compound; symmetry; system; method; remark; result
magnesium gallium aluminum oxide Mg4Ga7AlO16; #121; -; ML-HSE06; -; estimated band gap 5.10 eV
Pt (111) bonded to LiTaO3 (11−20); -; -; ML-r2SCAN+rVV10 with HSE06 band edges; -; electron barrier 2.08 eV
MnFeAl12; Amm2; -; ML-r²SCAN; -; plasma frequency 2.59 eV
tetragonal SrMoO4 (001)/tetragonal CuAu (110) interface; -; -; ML-r2SCAN+rVV10; this method failed a lab check; work of separation 0.81 J/m²
TiCr2/InAs (110) Schottky junction; -; -; ML-r2SCAN with HSE06 band edges; this method failed a lab check; electron barrier -0.46 eV
calcium samarium nickel oxide CaSm2NiO6; #14; (001) face; ML-r²SCAN; 4f levels left out; ionization potential 4.49 eV
amorphous B0.48Y0.33Pt0.19 (2.195 g/cm3); -; -; ML-r2SCAN+rVV10; a learned potential made the glass; formation energy -0.52 eV/atom
Ca0.5Pb0.5HfO3/Sr0.5Pb0.5Zr0.75Ti0.25O3 heterojunction, (001) orientation, at the in-plane lattice constant of Sr0.5Pb0.5SnO3; -; -; an ML model of a dielectric-dependent hybrid with spin–orbit coupling; this method failed a lab check; hole barrier from the first layer into the second 0.17 eV
tantalum nitride Ta3N2; #166; -; ML-r²SCAN; -; resistivity at 300 K 20.2 μΩ cm
zinc gallium sulfide ZnGa2S4; #227; (310) face; ML-r2SCAN+rVV10; -; surface energy 0.63 J/m2
Ba-Pd-Zn compound BaPdZn2; #63; (150) face; ML-r²SCAN; -; surface energy 0.73 J/m2
NbO2F5; #44; -; ML-r²SCAN; without LO-TO splitting; highest zone-center phonon 1738 cm-1
monolayer Bi2Te3 on CuZn(110); -; -; ML-r2SCAN+rVV10 with HSE06 band edges; this method failed a lab check; electron barrier -0.78 eV
In (101) bonded to SrO-terminated SrTiO3 (001); -; -; ML-r2SCAN+rVV10 with HSE06 band edges; -; electron barrier 0.54 eV
calcium magnesium cobalt oxide Ca3MgCoO6; #167; -; ML-r2SCAN+U; -; estimated band gap 1.68 eV
sodium gallium oxide Na2Ga2O3; #12; -; ML-HSE06; -; estimated band gap 3.42 eV